# Properties predicted by machine learning for materials that may not exist (not simulated directly)

[ML-r2SCAN+rVV10] SiIr4 (120) in I4/m: work function = 5.11 eV
[ML-r2SCAN+rVV10] Bi5SnLa6 (11-1) in C2/m: work function = 3.65 eV
[ML-DFT-r2SCAN] In6ZnSb2 (10-11) in P-62m: work function = 4.10 eV
[ML-DFT-r2SCAN] Nb2Y2N3 (001) in Pmma: work function = 2.72 eV